Machine-learning estimates, not calculations

Within ML-r2SCAN+rVV10, I4/mmm TiAl3(001) on a P2_13 ZrOS(100) substrate (remark: this method failed a lab check: work of separation) is found to have a W_sep of 2.04 J m-2. Fddd Sc2Te3(001) on a Fd-3m Ge(100) substrate was studied in ML-r2SCAN+rVV10, where its W_sep equals 0.7 J m-2. Within ML-r2SCAN+rVV10, P-3m1 MgBr2(0001) on a Pnna BiTaO4(010) substrate is found to have a W_sep of 0.17 J m-2. Pm-3m ZrIr3(100) on a Fm-3m CaO(100) substrate was studied in ML-r2SCAN+rVV10 (remark: this method failed a lab check: work of separation), where its W_sep equals 1.21 J m-2. P-3m1 Ti2O(0001) on an I-4 Ti3Ge(101) substrate was studied in ML-r2SCAN+rVV10, where its W_sep equals 4.05 J m-2. Within ML-r2SCAN+rVV10, P6_3/mmc Tm(10-11) on a Pm-3m HfIr3(100) substrate is found to have a W_sep of 5.04 J m-2. Pm-3m YbIn(110) on a Fm-3m Cu(100) substrate was studied in ML-r2SCAN+rVV10, where its W_sep equals 2.84 J m-2. Within ML-r2SCAN+rVV10, P4/mmm CoPt(001) on a Fm-3m Cu(111) substrate is found to have a W_sep of 3.83 J m-2. Pm-3m BaMoO3(110) on a P-3m1 Ta2C(01-11) substrate was studied in ML-r2SCAN+rVV10, where its W_sep equals 2.54 J m-2. Pnnm CuSe2(010) on a Pnma BaCu2S2(001) substrate was studied in ML-r2SCAN+rVV10 (remark: this method failed a lab check: work of separation), where its W_sep equals 0.78 J m-2. P63/mmc C(0001) on Pm-3m ScAl3(111) was studied in ML-r2SCAN+rVV10, where its W_sep equals 0.35 J m-2. Within ML-r2SCAN+rVV10, Fm-3m ZrN(100) on a P-3m1 SiTe2(0001) substrate is found to have a W_sep of 1.68 J m-2.